compound; space group; system; method; remark; result
Fm-3m VN(100) on Fd-3m Ge(111), fit 2; -; -; ML-r2SCAN+rVV10; this method failed a lab check; ideal work of separation 1.3 J m⁻²
(0001) trigonal Ni4V2O9 surface; P-3c1, No. 165; -; ML-r²SCAN; -; VBM depth below vacuum 5.1 eV
rhombohedral Mg3Ga9As11; R3m, No. 160; at 300 K; ML-r2SCAN+rVV10; -; isotope-pure lattice thermal conductivity (LTC) 14 W/(m K)
GaN(000-1) with a PtSi overlayer; -; -; ML-r²SCAN; -; interface energy 1.1 J m⁻²